Estimated by a model fitted to DFT

crystal, symmetry, system, functional, remark, transition level above valence band (+4/+2) [eV]
rutile TiO2, P42/mnm, "beryllium interstitial next to an extra, interstitial carbon atom", estimated HSE06, shallow levels aren't counted, 2.33